Please note that all values here are machine-learned estimates of the indicated method's results, not actual calculations or measurements. Some random noise has been added.

For the In(101)/Al$_2$O$_3$(100) (β-gallia type) stack with 11.5 O atoms per square nanometre between the layers (remark: not checked against measurements), surrogate r2SCAN meta-GGA gives the relaxed work of separation (cost per unit area of detaching the film, with the impurity on the more favourable face) as 0.9 J/m2.
In surrogate r2SCAN meta-GGA, the relaxed film-substrate work of separation associated with Al(001) bonded to Al-terminated aluminium diboride-type AlB$_2$(0001) with an amount of Cl equivalent to 1/3 ML in between (remark: not checked against measurements) is 0.52 J/m2.
The predicted relaxed work of separation for the V(110)/TiO$_2$(100) (rutile type) boundary decorated with 3.7 atoms/nm² of Zr (remark: not checked against measurements), using surrogate r2SCAN meta-GGA, is 2.6 J/m2.
The value we adopt for the surrogate r2SCAN meta-GGA relaxed work of separation (cost per unit area of detaching the film, with the impurity on the more favourable face) of the Au(001)/scheelite-type HfGeO$_4$(001) stack with S at a dose of 3.4e14 cm^-2 between the layers (remark: not checked against measurements) is 0.0 J/m2.
For the relaxed interfacial work of separation of Ta(110) on BaO-terminated cubic perovskite-type BaTiO$_3$(001) with an amount of O equivalent to 0.58 ML between them (remark: not checked against measurements), surrogate r2SCAN meta-GGA yields 0.56 J/m2.
The surrogate r2SCAN meta-GGA data give the work of separation for an interface holding 6.7 atoms/nm² of Mn between Pd(111) and ZrO$_2$(110) (polar orthorhombic hafnia type) (remark: not checked against measurements) as 2.0 J/m2.
Estimated interfacial work of separation for an interface holding 1/3 ML of B between Pt$_3$Sn(111) and O-terminated delafossite-type PdCoO$_2$(0001) (remark: this method has passed no lab check, and failed one on pairs that react) (surrogate r2SCAN+rVV10): about 3.1 J/m2.
In surrogate r2SCAN+rVV10, the work of adhesion (energy per area to part the interface into relaxed surfaces, leaving the impurity where the energy is lower) associated with the NiAl(110)/rock salt-type TiC(110) interface after the addition of a sheet density of 6.3e14 N atoms per cm² (remark: this method has passed no lab check, and failed one on pairs that react) is 3.33 J/m2.
In the surrogate r2SCAN+rVV10 description of bixbyite-type Y$_2$O$_3$(110) covered first with 13.9 atoms/nm² of C and then with Ni(111) (remark: this method failed a lab check: a work of adhesion's change between two substrates), the relaxed interfacial work of separation is about 1.64 J/m2.
Question: For Au(111) on Mo-terminated CuAl2-type Mo$_2$B(001) with 0.94 ML of O between them (remark: not checked against measurements), what is the relaxed separation work in surrogate r2SCAN meta-GGA? Answer: 0.2 J/m2.
Surrogate r2SCAN+rVV10 | the Sb(0001)/TaN-terminated TaN(11-21) (ε-TaN type) junction incorporating 7.9 atoms of Mn per square nanometre (remark: this method has passed no lab check, and failed one on pairs that react) | relaxed work of separation | 2.9 J/m2
